Q: What does ML-r²SCAN+rVV10 give for melt-quenched amorphous Si$_{0.71}$La$_{0.19}$Ti$_{0.1}$O$_{1.905}$ (remark: a learned potential made the glass)?
A: The Young's modulus of elasticity is 67 GPa.

Q: What does ML-r²SCAN+rVV10 give for N$_{12}$H$_{12}$Cl$_{4}$O$_{2}$ (space group No. 15)?
A: The m$_{e}$* is 3 m₀.

Q: What does ML-r²SCAN with HSE06 band edges give for substitutional C on the O site (C$_{O}$) in Zn$_{2}$P$_{2}$O$_{7}$ (space group No. 12) (in the growth environment that most promotes this defect) (remark: further charges may be stable)?
A: The formation energy for E$_{F}$ in the middle of the band gap is 3.5 eV.

Q: What does ML-r2SCAN give for melt-quenched amorphous Ge$_{0.56}$B$_{0.24}$W$_{0.14}$Si$_{0.06}$O$_{2.02}$ (remark: a learned potential made the glass)?
A: The DC dielectric constant is 5.5.

Task: estimate the ML-HSE06 result for substitutional Ag on the Mg site (Ag$_{Mg}$) in Mg$_{3}$Se$_{2}$S (space group No. 9) (remark: further charges may be stable).
Answer: charge-state transition level (-/0) referenced to the VBM 1.3 eV

Q: What does ML-HSE06 give for melt-quenched amorphous Al$_{0.49}$Sc$_{0.31}$Ti$_{0.15}$Si$_{0.05}$O$_{1.6}$ (remark: a learned potential made the glass)?
A: The estimated E$_{g}$ including tail states is 4.6 eV.

Q: What does ML-r2SCAN give for the Mn$_{3}$Ge$_{8}$Mo(12-32) surface (space group No. 166)?
A: The WF is 4.4 eV.

Q: What does ML-r²SCAN+rVV10 with HSE06 band edges give for the ZrTe$_{2}$/1L-Bi$_{2}$Te$_{3}$ junction (remark: this method failed a lab check)?
A: The n-type Schottky barrier is -0.1 eV.

Q: What does ML-r2SCAN give for Ba2PdPt (space group P-3m1)?
A: The plasma frequency is 1.8 eV.

Task: estimate the ML-RPBE result for the (100) surface of Na28Zr3Se12S35 (space group Pmmn).
Answer: O adsorption energy (RPBE) 1.2 eV

Task: estimate the ML-r²SCAN+rVV10 result for melt-quenched amorphous Si$_{0.45}$Na$_{0.22}$B$_{0.2}$Zn$_{0.13}$O$_{1.44}$ (remark: a learned potential made the glass).
Answer: mass per unit volume 2.5 g/cm^3

Task: estimate the ML-r²SCAN+rVV10 result for amorphous Se89Hf11 oxide (remark: a learned potential made the glass).
Answer: energy of formation from the elements -1.3 eV/atom

Q: What does ML-r²SCAN+D3 give for amorphous Si8Sb5Se82Te5 (remark: a learned potential made the glass)?
A: The estimated E$_{gap}$ (excl. tail states) is 1.5 eV.

Task: estimate the ML-r²SCAN with HSE06 band edges result for substitutional Nb on the Hf site (Nb$_{Hf}$) in ordered Hf$_{0.75}$Zr$_{0.25}$O$_{2}$ (space group No. 121) (remark: further charges may be stable).
Answer: charge-state transition level (-/0) referenced to the VBM 4.4 eV

Task: estimate the ML-r2SCAN result for SmHoH3ClO3 (space group P21/m).
Answer: m$_{e}$* 1.0 m₀

Task: estimate the ML-r²SCAN+rVV10 result for SmAg3(LaN)6·3H2O (space group P63/mcm, hexagonal).
Answer: m$_{e}$* 1.0 m₀

Q: What does ML-r²SCAN+rVV10 with HSE06 band edges give for interstitial O (O$_{i}$) in Ga$_{2}$Si$_{4}$O$_{11}$ (space group No. 2) (remark: further charges may be stable)?
A: The charge-state transition level (-/0) referenced to the VBM is 2.4 eV.

Task: estimate the ML-r2SCAN result for Co$_{3}$ZnTi$_{2}$ (space group No. 65).
Answer: resistivity ρ at 300 K 18 μΩ-cm

Task: estimate the ML-r²SCAN+rVV10 result for MgCu$_{2}$ (111) covered by Bi$_{2}$Se$_{3}$ (0001) (remark: this method failed a lab check).
Answer: work of separation 1.5 J/m^2

Q: What does ML-r²SCAN+rVV10 give for melt-quenched amorphous In$_{0.24}$Si$_{0.14}$Se$_{0.62}$ (remark: a learned potential made the glass)?
A: The Young's modulus of elasticity is 24 GPa.

Q: What does ML-r²SCANh give for ScYO$_{2}$S (space group No. 99)?
A: The low-frequency dielectric constant is 12.

Q: What does ML-r²SCAN+D3 give for amorphous Ge9Si8S83 (remark: a learned potential made the glass)?
A: The estimated E$_{gap}$ (excl. tail states) is 2.5 eV.

Task: estimate the ML-GW (G₀W₀@r²SCAN) result for GaAuO$_{2}$ (space group No. 131).
Answer: estimated VBM–CBM gap 1.4 eV

Task: estimate the ML-r2SCAN result for Be in Pt at 450 K.
Answer: Gibbs free energy of grain boundary segregation -0.4 eV

Q: What does ML-r2SCAN give for a neutral Ni vacancy in Fe3Ni (space group P4/mmm) (Ni-rich)?
A: The E$_{form}$ is 1.9 eV.

Q: What does ML-r²SCAN+rVV10 give for Sn$_{2}$PaIn$_{3}$Te$_{6}$ (space group No. 12)?
A: The estimated VBM–CBM gap is 0.3 eV.

Q: What does ML-r²SCAN+rVV10 give for the GeTe homobilayer (remark: this method failed a lab check)?
A: The work of separation is 0.34 J/m^2.

Task: estimate the ML-r²SCAN+rVV10 result for MoCs$_{6}$P$_{4}$ (space group No. 186).
Answer: estimated VBM–CBM gap 0.7 eV

Q: What does ML-HSE06 give for the V$_{2}$MgO$_{6}$(110) surface (space group No. 60) (from the bulk band edges)?
A: The valence band maximum below the vacuum level is 9.5 eV.

Task: estimate the ML-r2SCAN result for the ZrMo$_{2}$/Si (111) interface, with Cl segregation.
Answer: areal energy density of the interface -0.3 J/m^2

Task: estimate the ML-r2SCAN result for the (001) surface of Ta5Mo2 (space group C2/m).
Answer: WF 4.0 eV

Q: What does ML-r2SCAN give for VSc deposited on a-HfO$_{2}$ (remark: a learned potential made the glass)?
A: The unrelaxed W$_{sep}$ is 4.1 J/m^2.